Surrogate-model predictions

[ML-r²SCAN+rVV10] I4/mmm HfH2(112) on P-31m Li2ZrF6(10-11) (remark: this method failed a lab check: work of separation): work of separation = 0.7 J m⁻²
[ML-r²SCAN+rVV10] BeS(110) with a HgPo(110) overlayer (remark: this method failed a lab check: work of separation): work of separation = 0.3 J m⁻²
[ML-r²SCAN+rVV10] PtGe2(101) with a CoPt(100) overlayer: work of separation = 3.02 J m⁻²
[ML-r²SCAN+rVV10] Fd-3m ZnGa2O4(110) on Fm-3m Xe(110): work of separation = 0.29 J m⁻²
[ML-r²SCAN+rVV10] MgGeAs2(100) with a PdGe(011) overlayer (remark: this method failed a lab check: work of separation): work of separation = 1.4 J m⁻²
[ML-r²SCAN+rVV10] Na(110) with a hexagonal NbN(10-11) overlayer: work of separation = 1.13 J m⁻²
[ML-r²SCAN+rVV10] R-3m KBiS2(10-14) on F-43m ScNiSb(110): work of separation = 1.06 J m⁻²
[ML-r²SCAN+rVV10] SrGa4O7(110) with a Ti2O(01-11) overlayer (remark: this method failed a lab check: work of separation): work of separation = 2.12 J m⁻²
[ML-r²SCAN+rVV10] TiO2(100) [P42/mnm] with an InGaN2(010) [wurtzite (10-10)] overlayer: work of separation = 1.35 J m⁻²
[ML-r²SCAN+rVV10] Li(110)/delafossite-structured PtCoO2(11−20) interface (remark: this method has passed no lab check, and failed one on pairs that react): work of separation = 2.78 J m⁻²
[ML-r²SCAN+rVV10] cubic TaN(100) with a bcc W(111) overlayer: work of separation = 4.07 J m⁻²
[ML-r²SCAN+rVV10] Zr2Ni(211) with a Ni2B(110) overlayer: work of separation = 4.84 J m⁻²
[ML-r²SCAN+rVV10] LaCuO3(01-12) with a NdCd(100) overlayer: work of separation = 6.34 J m⁻²
[ML-r²SCAN+rVV10] Pt2Si(101) with a Zr3AlN(021) overlayer: work of separation = 3.94 J m⁻²
[ML-r²SCAN+rVV10] Bi2MgO6(101) with a WC(11-20) overlayer (remark: this method failed a lab check: work of separation): work of separation = 5.71 J m⁻²
[ML-r²SCAN+rVV10] F-43m SiC(110) on Fm-3m Rb2Te(110): work of separation = 0.85 J m⁻²
[ML-r²SCAN+rVV10] LiGa(110) with a LaS(100) overlayer: work of separation = 1.11 J m⁻²
[ML-r²SCAN+rVV10] SrSn(111) with a bcc W(110) overlayer: work of separation = 2.44 J m⁻²
[ML-r²SCAN+rVV10] P42/mnm TiO2(101) on Pnma YScO3(110): work of separation = 1.91 J m⁻²
[ML-r²SCAN+rVV10] Mo(110)/WC-terminated ζ-Fe2N-structured W2C(110) interface (remark: this method has passed no lab check, and failed one on pairs that react): work of separation = 5.2 J m⁻²
[ML-r²SCAN+rVV10] GdVO4(110) with an YGe3(001) overlayer (remark: this method failed a lab check: work of separation): work of separation = 1.01 J m⁻²
[ML-r²SCAN+rVV10] Ni(100) with a FePd(101) overlayer: work of separation = 3.5 J m⁻²
[ML-r²SCAN+rVV10] Si(100) with a Pt2Si(100) overlayer (remark: this method failed a lab check: work of separation): work of separation = 3.17 J m⁻²
[ML-r²SCAN+rVV10] CuZn(110) on PdCoO2(01−12) (delafossite structure) (remark: this method has passed no lab check, and failed one on pairs that react): work of separation = 2.24 J m⁻²
[ML-r²SCAN+rVV10] Ta2N(10-10) with a CoGa(110) overlayer: work of separation = 3.42 J m⁻²
[ML-r²SCAN+rVV10] TlBr(100) with a CuBS2(101) overlayer: work of separation = 0.41 J m⁻²
[ML-r²SCAN+rVV10] YbPd(111) with a WP2(010) overlayer: work of separation = 2.55 J m⁻²
[ML-r²SCAN+rVV10] VN(100) with a TiW(100) [bcc (100)] overlayer: work of separation = 3.46 J m⁻²
[ML-r²SCAN+rVV10] Ce(111)/HfO2(210) (polar orthorhombic hafnia type) interface (remark: this method failed a lab check: a work of adhesion's change between two substrates): work of separation = 1.95 J m⁻²
[ML-r²SCAN+rVV10] MnPt(001) with a Rh(100) overlayer: work of separation = 5.08 J m⁻²
[ML-r²SCAN+rVV10] Ca(111)/Ta-terminated ε-Fe2N-structured Ta2N(0001) interface (remark: this method has passed no lab check, and failed one on pairs that react): work of separation = 2.46 J m⁻²
[ML-r²SCAN+rVV10] Fm-3m Cs2ZrCl6(110) on R-3m RbTmO2(10-14): work of separation = 0.33 J m⁻²